Surrogate-model predictions

Crystal  Theory  Work of separation [J/m²]
SnSe(010) [Cmcm] covered by cubic InP(100)  ML-r2SCAN+rVV10  0.55